## Be$_{4}$MnSe$_{5}$ (C2/m)
ML-DFT (r2SCAN) results
hole mass: 1.04 m_e

## Y$_{7}$CdF$_{23}$ (Pm)
ML-DFT (r2SCAN) results
hole mass: 11.1 m_e

## CH$_{7}$ClCrN$_{2}$O$_{6}$ (Pnma)
ML-r2SCAN+rVV10 results
hole mass: 13.1 m_e

## MnP$_{4}$O$_{11}$ (P$\bar{1}$)
ML-r2SCAN+U results
hole mass: 24.6 m_e

## C$_{28}$H$_{8}$F$_{10}$S$_{4}$ (P$\bar{1}$)
ML-r2SCAN+rVV10 results
hole mass: 3.3 m_e

## KNaAs$_{2}$O$_{6}$ (C2/c)
ML-DFT (r2SCAN) results
hole mass: 8.3 m_e

## KAgSiF$_{6}$ (Pnma)
ML-r2SCAN+rVV10, averaged at 300 K results
mean hole mass: 20.0 mₑ

## Si$_{4}$S$_{3}$Cl$_{2}$O$_{3}$F$_{2}$ (P2$_{1}$/c)
ML-DFT (r2SCAN) results
hole mass: 5.4 m_e

## Rb$_{2}$Sr(SeO$_{4}$)$_{2}$ (R$\bar{3}$m)
ML-DFT (r2SCAN) results
hole mass: 6.6 m_e

## Cu$_{2}$OF$_{2}$ (Ibam)
ML-DFT (r2SCAN) results
hole mass: 5.0 m_e

## HgSnGeO$_{5}$ (C2/c)
ML-DFT (r2SCAN) results
hole mass: 3.8 m_e

## ordered Ba$_{0.75}$Sr$_{0.25}$Cl$_{2}$ (I4/mmm)
ML-r2SCAN+rVV10 results
hole mass: 2.13 m_e